Estimated by a model fitted to DFT

surrogate r2SCAN+rVV10 gives Pmn21 Ag3PS4(100) on R-3m BaSiF6(11-20) a separation work of 0.24 J/m2. surrogate r2SCAN+rVV10 gives TaIr$_{3}$(110)/LaRh$_{2}$(110) a separation work of 5.09 J/m2.